Estimated by a model fitted to DFT

* P-6m2 MoP(10-11) on P-62m Pd2Si(10-10): ML-predicted r2SCAN+rVV10 interface separation energy 3.31 J/m²